Machine-learning estimates for real and hypothetical materials

ML-r²SCAN predicts that PtAl2 on GaP(001) has an interface energy of 1.1 J/m². ML-r²SCAN predicts that CdTe (001) covered by YSn3 has an interface energy of -0.2 J/m². ML-r²SCAN gives PtGe2 on Ga2AsSb(001) an interface energy of 0.5 J/m². ML-r²SCAN gives Sc3In on c-BN(001) an interface energy of 1.0 J/m².